Properties predicted by machine learning for possibly hypothetical materials (not simulated directly):

Calculations on the (110) facet of Fe2NiGa inverse Heusler alloy with ML-DFT (r2SCAN) yield a r²SCAN adsorption energy of H of -0.78 eV.